Calculated results with some random noise added

β-Ga2O3, F_O-Li_Ga complex by approximate HSE06 -> neutral complex dissociation energy 4.13 eV
silicon, Sn_Si-Cl_i complex by approximate HSE06 (remark: Sn_Si–Cl_i(+1) is lower with its parts further apart) -> association energy for Sn_Si(0) + Cl_i(+1) → Sn_Si–Cl_i(+1) -0.62 eV
polar orthorhombic HfO2, F_O-La_Hf pair by approximate HSE06 -> binding energy of the pair in charge state 0 0.28 eV
sinoite (Si2N2O), F_O-P_Si pair by approximate HSE06 (remark: the host may rearrange around F_O(0)) -> binding energy (positive if they attract) (between neutral defects) 4.86 eV
wurtzite AlN, Be on Al's site next to a vacancy of Al by approximate HSE06 (remark: Be_Al–v_Al(+2) can rearrange into a lower defect; the host may rearrange around Be_Al–v_Al(+2); Be_Al–v_Al can rearrange into a lower defect; v_Al can rearrange into a lower defect) -> binding energy associated with Be_Al(0) + v_Al(+1) + h⁺ → Be_Al–v_Al(+2) 1.73 eV
zinc-blende AlAs, V_Al-H_i complex by approximate HSE06 (remark: v_Al–H_i can rearrange into a lower defect; v_Al can rearrange into a lower defect) -> binding energy with pair and constituents neutral 2.9 eV
monoclinic ZrO2 (P21/c), Al atom occupying a Zr site next to F replacing an O atom by approximate HSE06 (remark: the host may rearrange around Al_Zr(+1)) -> binding energy when E_F lies at the host's own trapped hole's level -0.16 eV
diamond, complex of an arsenic atom occupying a carbon site and a Mg_C substitution by approximate HSE06 -> neutral complex dissociation energy 5.83 eV
HfZrO4 (Pc), nearest-neighbor pair of a Sc_Hf substitution and C in place of one O atom, an ordered alloy by approximate HSE06 -> stabilization energy of the pair in C_O(+3) + Sc_Hf(-1) → C_O–Sc_Hf(+2) 0.93 eV
SiGe, ordered as zinc blende (the real alloy is random), C on Si's site next to interstitial O by approximate HSE06 (remark: C_Si–O_i(0) can rearrange into a lower defect; C_Si(0) can rearrange into a lower defect) -> pair binding energy at total charge 0 -0.1 eV
MgO (Fm-3m), Al on the Mg site paired with Ti replacing a Mg atom by approximate HSE06 -> energy gain upon Al_Mg(+1) + Ti_Mg(0) → Al_Mg–Ti_Mg(+1) -0.02 eV
wurtzite GaN, In_Ga substitution beside a C_N substitution by approximate HSE06 -> binding energy (positive if they attract) (C_N(0) + In_Ga(0) → C_N–In_Ga(0)) -0.17 eV